Compound	Symmetry	Case	Method	Ionisation energy [eV]
Be4 Na2 P2 Si1	I4/mmm	(0 0 1) slab	ML-r2SCAN	1.67